Approximate values from a learned model for materials that may not exist (not simulated directly):

When CsTaS4 (space group P3_112, no. 151) is calculated with ML-HSE06+D3, the predicted band gap E_g is 2.15 eV.